| formula | functional | remark | interfacial work of separation [J m⁻²] |
|---|---|---|---|
| orthorhombic Cu2SnTe3(010)/orthorhombic ZnSb(001) interface | ML-r2SCAN+rVV10 | this method failed a lab check | 0.56 |
| orthorhombic RbO(011)/tetragonal NbAs(001) interface | ML-r2SCAN+rVV10 | this method failed a lab check | 0.64 |